Learned estimates of DFT results for known or invented materials.

| Crystal | Theory | Remark | Valence band discontinuity ΔEv (positive if higher in PbZr0.75Ti0.25O3) [eV] |
|---|---|---|---|
| PbZr0.75Ti0.25O3/Sr0.5Pb0.5HfO3 on PbHfO3(001) | an ML model of a dielectric-dependent hybrid with spin–orbit coupling | this method failed a lab check | 0.04 |